ML-r²SCAN predicts that monoclinic As2 O6 P1 V1 (C2/m, no. 12) has an electronic permittivity by r2SCAN of 3.88.

ML-r²SCAN predicts that monoclinic Cu2 O4 Si1 (P2/c, no. 13) has an electronic permittivity of 4.22.

ML-r²SCAN gives trigonal Mg3 S2 Se1 (P-3m1, no. 164) an electronic permittivity of 5.25.

ML-HSE predicts that monoclinic S33 Ta12 Te1 (C2, no. 5) has an electronic permittivity of 8.1.